Estimated by a model fitted to DFT

InP, complex formed by a phosphorus monovacancy and a substitutional oxygen impurity at the phosphorus site by ML-HSE06 → complex binding energy (positive = bound) for p-type limit, E_F = E_v -0.41 eV
cubic diamond (C), complex formed by an interstitial hydrogen atom and a substitutional tellurium impurity by estimated HSE06 → complex binding energy (positive = bound) for Te(C)^• + H(i)^× ⇌ (Te(C)-H(i))^• 2.82 eV
4H-SiC, complex formed by a substitutional lanthanum impurity at the carbon site and a substitutional gallium impurity at the silicon site by surrogate HSE06 → complex binding energy (positive = bound) for n-type limit, E_F = E_c -0.5 eV
Si, complex formed by an interstitial beryllium atom and a substitutional carbon impurity by surrogate HSE06 → complex binding energy (positive = bound) for C(Si)^× + Be(i)^•• ⇌ (C(Si)-Be(i))^•• -0.11 eV
alpha-quartz SiO2 (space group P3221), Y on Si's site next to interstitial K by ML-predicted HSE06 → complex binding energy (positive = bound) for neutral defects 6.97 eV
β-Ga2O3 (space group C2/m, #12), complex formed by an interstitial cobalt atom and a substitutional molybdenum impurity at the gallium site by ML-predicted HSE06 → complex binding energy (positive = bound) for Mo(Ga)^• + Co(i)^• ⇌ (Mo(Ga)-Co(i))^•• -0.34 eV
hexagonal La2O3 (space group P-3m1), interstitial Ni next to interstitial Ni by ML-HSE06 → complex binding energy (positive = bound) for Ni(i)^• + Ni(i)^• ⇌ (Ni(i)-Ni(i))^•• 0.15 eV
alpha-Al2O3 (space group R-3c), interstitial Mn next to interstitial O by ML-HSE06 → complex binding energy (positive = bound) for Mn(i)^• + O(i)^× ⇌ (Mn(i)-O(i))^• 1.46 eV
monoclinic HfO2, complex formed by a substitutional carbon impurity at the oxygen site and a substitutional arsenic impurity at the hafnium site by surrogate HSE06 → complex binding energy (positive = bound) for E_F = E_v + E_g/2 2.74 eV
rhombohedral perovskite LaAlO3, complex formed by a substitutional magnesium impurity at the aluminum site and a substitutional carbon impurity at the oxygen site by estimated HSE06 → complex binding energy (positive = bound) for C(O)^•••• + Mg(Al)′ ⇌ (C(O)-Mg(Al))^••• 1.13 eV
fluorite CaF2, complex formed by an interstitial nickel atom and a substitutional carbon impurity at the fluorine site by surrogate HSE06 → complex binding energy (positive = bound) for C(F)^× + Ni(i)^• ⇌ (C(F)-Ni(i))^• 2.2 eV
bixbyite In2O3 (space group Ia-3, #206), complex formed by an interstitial sodium atom and an interstitial potassium atom by surrogate HSE06 → complex binding energy (positive = bound) for neutral defects -0.22 eV